Surrogate-model predictions for known or invented materials (not simulated directly).

[ML-r2SCAN meta-GGA] Cu7Ga8LaNiRh (Cm): electron-phonon resistivity at 300 K = 21.2 μΩ·cm
[ML-r2SCAN meta-GGA] Mg2InTa (P63/mmc): electron-phonon resistivity at 300 K = 27.9 μΩ·cm
[ML-r2SCAN meta-GGA] Tb2FeSi2 (C2/m): electron-phonon resistivity at 300 K = 126 μΩ·cm
[ML-DFT (PBEsol)] TiZrB4 (Immm): electron-phonon resistivity at 300 K = 5.8 μΩ·cm
[ML-r2SCAN meta-GGA] Mo2S6Ta (P6_3/mcm): electron-phonon resistivity at 300 K = 89 μΩ·cm
[ML-PBEsol + SOC] TaZn (P-1): electron-phonon resistivity at 300 K = 29.4 μΩ·cm
[ML-PBEsol + SOC] SrMgSn (P63/mmc): electron-phonon resistivity at 300 K = 61 μΩ·cm
[ML-DFT (PBEsol)] Co7W (P-6m2): electron-phonon resistivity at 300 K = 29.1 μΩ·cm
[ML-r2SCAN meta-GGA] ZnInGeSb3 (Cm): electron-phonon resistivity at 300 K = 51 μΩ·cm
[ML-DFT (PBEsol)] Ac2NiN (Cmcm): electron-phonon resistivity at 300 K = 46 μΩ·cm
[ML-r2SCAN meta-GGA] GaHf5N8 (F-43m): electron-phonon resistivity at 300 K = 106 μΩ·cm
[ML-r2SCAN meta-GGA] C3Ga5N2Zr10 (R3m): electron-phonon resistivity at 300 K = 60 μΩ·cm